Within ML-HSE06 + spin-orbit coupling, the MgSeTe (56.25% Te)/CdSeTe (6.25% Te) heterojunction, (110) orientation, at the in-plane lattice constant of ZnTe (remark: this method failed a lab check) is found to have a hole barrier from the first layer into the second of -0.1 eV.
Within ML-HSE06 + spin-orbit coupling, the AlAs/AlGaAs (81.25% Al) heterojunction, (001) orientation, at the in-plane lattice constant of In0.5Ga0.5P (remark: this method failed a lab check) is found to have a hole barrier from the first layer into the second of -0.1 eV.
Within ML-HSE06 + spin-orbit coupling, the Al0.4375Ga0.5625As0.5P0.5/AlAsP (87.5% P) heterojunction, (001) orientation, at the in-plane lattice constant of GaAs (remark: this method failed a lab check) is found to have a hole barrier from the first layer into the second of 0.5 eV.
the In0.25Ga0.75As0.6875Sb0.3125/InAlAs (68.75% In) heterojunction, (001) orientation, at the in-plane lattice constant of AlAs0.375Sb0.625 was studied in ML-HSE06 + spin-orbit coupling (remark: this method failed a lab check), where its hole barrier from the first layer into the second equals 0.5 eV.
Within ML-HSE06 + spin-orbit coupling, the Hg0.1875Zn0.6875Cd0.125Se/Ge heterojunction, (110) orientation, at the in-plane lattice constant of In0.3125Al0.6875P (remark: this method failed a lab check) is found to have a hole barrier from the first layer into the second of -1.2 eV.
the Si/InGaP (31.25% In) heterojunction, (001) orientation, at the in-plane lattice constant of GaAs was studied in ML-HSE06 + spin-orbit coupling (remark: this method failed a lab check), where its hole barrier from the first layer into the second equals 0.3 eV.
Within ML-HSE06 + spin-orbit coupling, Cd0.0625Mg0.9375Se/AlSb on InP(001) (remark: this method failed a lab check) is found to have a hole barrier from the first layer into the second of -2.3 eV.
InAs0.75P0.25/CdS on InP(001) was studied in ML-HSE06 + spin-orbit coupling (remark: this method failed a lab check), where its hole barrier from the first layer into the second equals 1.4 eV.